Estimates from a network trained on simulations for real and hypothetical materials (not calculations)

Ti7Pt2C6 in Cmcm was studied in ML-r²SCAN, where its light transmittance τv of a 10 nm layer equals 23.3 %.
Within ML-r²SCAN, Cu2PdGeS4 in I-42m is found to have a light transmittance τv of a 10 nm layer of 73.5 %.
hexagonal Ga₂In₇Ni₉ in P6/mmm, hexagonal was studied in ML-r²SCAN, where its light transmittance τv of a 10 nm layer equals 35.4 %.
tetragonal CoTa₄Si in P4/nmm, tetragonal was studied in ML-r²SCAN, where its light transmittance τv of a 10 nm layer equals 18.2 %.